Values estimated by a neural network (not first-principles results)

Calculations on monoclinic Ga5Y6 (C2/m) with ML-r²SCAN yield a lowest plasma frequency of 1.5 eV. Calculations on monoclinic CaP5Sn4SrV3 (Cm) with ML-r²SCAN yield a net magnetic moment of 0.00 μB/atom.